Surrogate-model predictions

compound & case & theory & remark & (+/0) donor level above the valence band [eV] \\
\hline
ferroelectric orthorhombic HfO2 & complex of an interstitial Na atom and a W substitutional on Hf (Na_i–W_Hf) & ML-estimated HSE06 & shallow levels aren't counted & 4.57 \\